Machine-learning estimates, not calculations

LaAlO3 in R-3c, sulfur migration by the interstitial mechanism, rhombohedral, charge 0 by surrogate r2SCAN → migration enthalpy 1.14 eV
TiO2 in I41/amd, H interstitial [-1], anatase by ML-HSE06 → activation energy for migration 0.71 eV
ZrO2, As_O–V_O complex in the +1 charge state, monoclinic by ML-r2SCAN → migration barrier 2.66 eV
zinc-blende CdTe, -1 state of F(Te) diffusing via V(Te) by ML-r2SCAN → migration barrier 1.74 eV